Estimates, from a fitted model

Columns: ML-estimated band gap [electron-volts]; ML-estimated thermal conductivity [W m⁻¹ K⁻¹]; ML-estimated bulk modulus [GPa]
Te0.79O0.21: 0.82, 1.29, 23.2
NaPrCuSe3: 1.44, 0.98, 40.7
ZnTe3Ge: 0.68, 1.17, 31.4
NaMn0.7Zn0.3Bi (P4/nmm, #129): 0.19, 1.71, 30.0
Fe2SO4: 3.07, 2.49, 69
Zn0.75Ga2.1Na0.08Ag0.12Te4: 1.35, 1.67, 32.5
BaInSe3: 2.05, 0.59, 36.5
K19Ti4Hg7H19S19N4: 2.44, 0.70, 20.6
BiMnFe0.06V0.94O5: 1.80, 1.71, 56
TlCl0.1Br0.9: 2.76, 0.382, 21.2
Al1.57Sb0.43Se0.3: 0.99, 15.0, 56
ordered Na3Ta0.5Nb0.5S4: 2.58, 0.91, 28.0
Ge0.95In0.05S: 1.58, 1.54, 32.7
La0.02Nd0.98ScO3 (Pnma): 5.59, 3.29, 174
Rb2La3W2Cl3O10: 4.07, 1.66, 46.0
Eu4InSbO9 (P4_12_12, #92): 2.43, 2.19, 125
GdHS: 2.49, 3.69, 89
NaAl4GaS8: 3.66, 1.66, 36.8
Ga0.9In0.1CuSe2 (I-42d, #122): 1.59, 3.98, 65
La2MoN4: 1.87, 4.61, 113
Ba0.94Mg0.06Se3: 1.64, 0.90, 34.1
NiCl1.8Br0.2: 3.22, 2.67, 25.4
Li16CoSn4Sb5: 0.66, 1.20, 36.1
BaIn2Te4 (Fd-3m, #227): 1.51, 0.77, 21.9
Ba5P4H22S26 (P-1): 3.68, 1.00, 17.4
Rb9Ba3Sn3BS15: 2.71, 0.55, 21.9
Cl6GaK2Na: 5.11, 0.99, 21.3
Sn2AsSbS5 (P2_1, #4): 1.54, 0.94, 27.9
RbLuTe2: 2.49, 1.68, 30.7
Rb5PPbO6: 3.33, 0.65, 28.8
CsTiP2Se8: 1.30, 0.78, 16.0
C16H22Br6F2Cs2Sn: 3.22, 1.25, 8.9